A fitted model's guesses for known or invented materials:

Compound & Theory & Remark & Work of separation [J/m²] \\
\hline
C2/m Sb2AsS2(20-1) on Cm AlGa3N4(010) [wurtzite (11-20)] & ML-r2SCAN+rVV10 & this method failed a lab check & 0.6 \\
P6$_{3}$/mmc Ru$_{2}$B$_{3}$(10$\bar{1}$0)/F$\bar{4}$3m GaN(110) & ML-r2SCAN+rVV10 & this method failed a lab check & 2.6 \\
F-43m SiC(110) on P212121 GeF2(101) & ML-r2SCAN+rVV10 & this method failed a lab check & 1.8 \\
R-3m HgIn(11-20) on Cmcm MgTi2O5(001) & ML-r2SCAN+rVV10 & this method failed a lab check & 0.6 \\